| compound | space group | theory | effective mass of electrons [m0] |
|---|---|---|---|
| MgSnSbP | I212121 | ML-r²SCAN+rVV10 | 0.145 |
| NiO6PtSr3 | No. 2 | ML-r²SCAN+U | 8.8 |
| Cs4O6RbRe | No. 12 | ML-r²SCAN | 1.08 |
| O2SeSr | No. 59 | ML-r²SCAN+rVV10 | 0.74 |
| Ag2BaSSiTe3 | No. 187 | ML-r²SCAN+rVV10 | 0.30 |
| TlNpCl6 | R-3 | ML-r²SCAN+rVV10 | 9.2 |
| C7H12N6 | No. 2 | ML-r²SCAN+rVV10 | 5.5 |
| C14H16Br10O8S2 | P-1 | ML-r²SCAN+rVV10 | 5.2 |
| CdGeK2 | No. 63 | ML-r²SCAN | 0.51 |
| BaCl2F2K2 | No. 55 | ML-r²SCAN | 0.54 |
| AcH2KN2 | No. 8 | ML-r²SCAN | 0.47 |
| C2H5CuO4P | No. 14 | ML-r²SCAN+rVV10 | 22.0 |